Crystal & Space group & System & Functional & Antisite pair formation energy (nearby sites) [eV] \\
\hline
ordered SrSnSe$_{2.25}$S$_{0.75}$ & Pmna & strontium–tin anti-site defect pair, charge: 0 & ML-r²SCAN+rVV10 & 2.08 \\
Mn$_{3}$Al$_{5}$ & I4/mmm & aluminum–manganese anti-site defect pair, charge: 0 & ML-r²SCAN & 0.35 \\
tungsten sulfoselenide (WSeS) & P-6m2 & sulfur–selenium anti-site defect pair, charge: 0 & ML-r²SCAN+rVV10 & -0.17 \\
ZrP2O7 & Pa-3 & P and Zr on each other's sites, charge: 0 & ML-r²SCAN & 4.01 \\
MgPdSn & Pnma & tin–palladium anti-site defect pair, charge: 0 & ML-r²SCAN & 1.40 \\
TeSi$_{2}$O$_{6}$ & C2/c & silicon–tellurium anti-site defect pair, charge: 0 & ML-r²SCAN+U & 3.67 \\
MgIn$_{2}$(BO$_{3}$)$_{2}$ & P-1 & boron–magnesium anti-site defect pair, charge: 0 & ML-r²SCAN & 3.08 \\
Ni3NbO4 & P-43m & Ni and Nb on each other's sites, charge: 0 & ML-r²SCAN & 1.52 \\
Mg$_{4}$AlSn & P4/mmm & tin–aluminum anti-site defect pair, charge: 0 & ML-r²SCAN & 0.23 \\
K$_{7}$Au$_{36}$Te$_{22}$ & Fm-3m & gold–potassium anti-site defect pair, charge: 0 & ML-r²SCAN+rVV10 & 1.60 \\
LiSi2TiSe6 & P-3m1 & Si and Ti on each other's sites, charge: 0 & ML-r²SCAN+rVV10 & 1.57 \\
Ac$_{3}$AlO$_{6}$ & R-3 & actinium–aluminum anti-site defect pair, charge: 0 & ML-r²SCAN & 2.39 \\
Ca2AuGa7 & P-4m2 & Ga and Au on each other's sites, charge: 0 & ML-r²SCAN & -0.03 \\
Co$_{21}$Ge$_{2}$B$_{6}$ & Fm-3m & germanium–cobalt anti-site defect pair, charge: 0 & ML-r²SCAN & 0.81 \\
Ca$_{11}$Ge$_{10}$ & I4/mmm & germanium–calcium anti-site defect pair, charge: 0 & ML-r²SCAN & 2.32 \\
BaRhSi & P2$_{1}$3 & rhodium–silicon anti-site defect pair, charge: 0 & ML-r²SCAN & 2.13 \\